{"compound": "RhPdBi2", "space_group": "P-3m1", "system": "(0001) surface", "method": "ML-r2SCAN", "surface energy [J/m2]": 0.94}
{"compound": "MgRhIr", "space_group": "Cmcm", "method": "ML-r2SCAN", "formation energy [eV/atom]": -0.33}